Machine-learning estimates for real and hypothetical materials (not calculations).

When a film of trigonal SrGeTeO$_{6}$(0001) on hexagonal Al$_{5}$C$_{3}$N(0001) is calculated with ML-r2SCAN+rVV10 with HSE06 band edges, the ΔE$_{v}$ (film relative to the substrate) is -2.42 eV. We ran ML-r2SCAN+rVV10 on 1L-BiOBr/VSe$_{2}$ and found that its unrelaxed work of separation W$_{sep}$ is 0.24 J/m^2. When Sr12ThZr3Se7S21 (Imm2) is calculated with ML-r2SCAN and r2SCAN+rVV10, the high-frequency dielectric constant is 5.77. We ran ML-r2SCAN+rVV10 on 1L-BiOBr/ZrN(100) and found that its unrelaxed work of separation W$_{sep}$ is 0.87 J/m^2. When the interface of InGaAs (87.5% In) with In$_{0.4375}$Ga$_{0.5625}$As$_{0.75}$Sb$_{0.25}$, pseudomorphic on GaSb(001) is calculated with ML-HSE06 with spin–orbit coupling (remark: this method failed a lab check), the ΔE$_{v}$ (first layer relative to the second layer) is -0.26 eV. We ran ML-r²SCAN on OsWZr (Imma) and found that its bulk modulus K is 253 GPa. We ran an ML model of the study of adsorption in HSE06 (starting from r2SCAN's structures) on the (001) surface of AgAlSb2Se6 (C2) and found that its NH$_{3}$ adsorption energy (HSE06) is -0.59 eV. When the (30$\bar{3}$1) surface of Ni$_{4}$GdB (P6/mmm) is calculated with ML-r²SCAN, the surface energy per unit area is 2.07 J/m^2. When a Li-on-Mg substitution (LiMg) in SnMg$_{3}$Te$_{4}$ (P$\bar{4}$3m) is calculated with ML-r2SCAN+rVV10 with HSE06 band edges (remark: further charges may be stable), the charge-state transition level (+1/0) referenced to the VBM is 0.07 eV. When OsRe$_{4}$C (P$\bar{6}$m2) is calculated with ML-r2SCAN, quasi-harmonic to first order, the r2SCAN-calculated average linear thermal expansivity at T = 300 K is 4.6 ppm/°C. When AgMg$_{5}$Sr$_{2}$SbP$_{4}$ (Pbca) is calculated with ML-TASK, the estimated energy gap is 1.73 eV. We ran ML-r2SCAN+rVV10 on Co$_{10}$Rb$_{2}$K$_{3}$Te$_{10}$ (P2$_{1}$/c) (at 300 kelvin) and found that its lattice thermal conductivity without isotope scattering is 0.51 W m-1 K-1. When ZnCdS$_{2}$ (I$\bar{4}$2d) (at 300 kelvin) is calculated with ML-r²SCAN, the lattice thermal conductivity without isotope scattering is 10.8 W m-1 K-1. We ran ML-r²SCAN on a Mn$_{3}$Ir/a-HfO$_{2}$ stack, interfacial oxygen 4.5 nm⁻² (remark: a learned potential made the glass; this method failed a lab check) and found that its effective work function is 4.68 eV. We ran ML-r²SCAN on Ga$_{2}$CaSr$_{2}$P$_{4}$ (I$\bar{4}$) and found that its high-frequency dielectric constant is 8.7. We ran ML-r2SCAN+U on CrCaLa$_{2}$O$_{6}$ (C2/m) and found that its ΔE$_{f}$ is -3.22 eV atom⁻¹. We ran ML-r2SCAN+rVV10 on SnSc$_{12}$Ge$_{3}$Se$_{13}$ (Pa$\bar{3}$) (remark: without LO-TO splitting) and found that its maximum zone-center phonon frequency (no LO-TO splitting) is 291 cm^-1. We ran ML-r2SCAN+rVV10 on a two-layer VP$_{2}$Se$_{7}$ slab (remark: this method failed a lab check) and found that its work of adhesion (W$_{ad}$) is 0.255 J/m^2. We ran ML-r2SCAN+rVV10 on Ru(0001) on ZrO2-ended BaZrO3(001) (cubic perovskite structure) (remark: this method failed a lab check) and found that its separation work is 1.43 J/m^2. We ran ML-r2SCAN+rVV10 on amorphous Ti$_{12.5}$Nb$_{11.2}$Al$_{9.2}$O$_{67}$ (remark: a learned potential made the glass) and found that its elastic modulus is 108 GPa. We ran ML-r2SCAN+rVV10 with HSE06 band edges on 1L-TiS$_{3}$/Pd(110) (remark: this method failed a lab check) and found that its electron Schottky barrier is 0.35 eV. When NdOI (Pmmn) is calculated with ML-r2SCAN+rVV10, the ΔE$_{f}$ is -2.96 eV atom⁻¹. When amorphous Si$_{33}$Y$_{1.4}$La$_{1.1}$O$_{54.2}$N$_{10.3}$ is calculated with ML-r²SCAN (remark: a learned potential made the glass), the form. energy is -2.61 eV atom⁻¹. When the MgWO$_{4}$(010)–Pd(111) interface is calculated with ML-r2SCAN+rVV10 (remark: this method failed a lab check), the separation work is 0.83 J/m^2. When Zn$_{3}$MgHf$_{2}$Ba$_{6}$Se$_{14}$ (C2) (at 300 kelvin) is calculated with ML-r²SCAN, the lattice thermal conductivity without isotope scattering is 0.72 W m-1 K-1. We ran ML-HSE06 with spin–orbit coupling on the interface of InGaAs (75% In) with InAlP (81.25% In), pseudomorphic on InP(001) (remark: this method failed a lab check) and found that its ΔE$_{v}$ (first layer relative to the second layer) is 0.55 eV. We ran ML-r2SCAN with HSE06 band edges on a Sb interstitial ($\mathrm{Sb_{i}}$) in Na$_{3}$SbO$_{3}$ (I$\bar{4}$3m) (remark: further charges may be stable) and found that its charge-state transition level (0/−1) referenced to the VBM is 2.70 eV. We ran ML-r2SCAN+rVV10 on C7H14Ag2N4S2 (P-1) and found that its effective mass of electrons is 2.24 m_0. When CoInAs$_{2}$S$_{6}$ (Pnma) is calculated with ML-r²SCAN, the r2SCAN-calculated ε$_{inf}$ is 9.6. When ZnLuAsSe (Pnma) is calculated with ML-r2SCAN+rVV10, the modulus of rigidity is 37.9 GPa. We ran ML-r²SCAN on (Ba,In)O$_{x}$-inserted amorphous SiO$_{2}$/HfO$_{2}$ (inserted cations: 75% Ba, 25% In) (remark: a learned potential made the glass; this method failed a lab check; the HfO2 is largely crystalline) and found that its V$_{t}$ shift is -1.149 V. We ran an ML model of the study of adsorption in HSE06+D4 (starting from r2SCAN's structures) on the (001) surface of Mo$_{2}$Fe$_{5}$TlNb$_{2}$Zr$_{4}$ (P4/mmm) and found that its CO adsorption energy (HSE06+D4) is -2.47 eV.